Machine-learning estimates for real and hypothetical materials:

Compound, Symmetry, Theory, Interband part of Im ε(ω) at a photon energy of 1.25 eV
InCo4La8, C2/m, ML-r2SCAN, 32.7
TiPd2Y6, Immm, ML-r2SCAN, 31.0
Pd2Zr3, P4/mbm, ML-r2SCAN, 40.2
CuPtTi2, P21/m, ML-r2SCAN, 34.4
AlCu5Co2, I4/mmm, ML-r2SCAN, 31.8
AlIr3Rh4, P4/mmm, ML-r2SCAN, 58.0
PdNiY2, P4/mbm, ML-r2SCAN, 18.3
Zn5IrMg6, P2/m, ML-r2SCAN, 48.7
Ti7Bi4PPd5, F-43m, ML-r2SCAN, 24.8
MgLaSi2, P-3m1, ML-r2SCAN, 20.7
CoNiHf2, P4/mmm, ML-r2SCAN, 17.2
Ni3SrS3, P63/m, ML-r2SCAN+rVV10, 11.0
GaNi4Nd2Ge3, R3m, ML-r2SCAN, 17.7
GaMgAg2, P4/mmm, ML-r2SCAN, 24.1
AlGa3Fe2Sc2, Cm, ML-r2SCAN, 28.5
Au14Sc4Hf7CaC7, P1, ML-r2SCAN, 24.4
Ni6Ga2OI, Fm-3m, ML-r2SCAN+rVV10, 21.2
Pt4BaSi2, P4/mmm, ML-r2SCAN, 21.4
PtPd2ZnCaSr, I4/mmm, ML-r2SCAN, 20.8
MoW2Ti3Ge4, Amm2, ML-r2SCAN, 33.4
ZnCu5B2, Immm, ML-r2SCAN, 24.4
Sr2Pd4P3, I-4m2, ML-r2SCAN, 18.1
AgCa2Si, Fm-3m, ML-r2SCAN, 13.9
GaNi2P, P21/c, ML-r2SCAN, 25.4
La4Ga3Si8Ir4Pd, Im-3m, ML-r2SCAN, 21.2
Cu2Ga6ZnBa6, P-62m, ML-r2SCAN, 26.4
Sr2Ca3Si5Ni2Rh3, P63/mmc, ML-r2SCAN, 19.2
Hf9Sn2Te, P4/mmm, ML-r2SCAN, 33.2
Mn2Ca2CAs2, C2/m, ML-r2SCAN, 12.1
In2MgLa3, Cmmm, ML-r2SCAN, 38.2
Ga3Te2S, I4/mmm, ML-r2SCAN+rVV10, 6.5
SnAg5Mg2, Pbam, ML-r2SCAN+rVV10, 28.3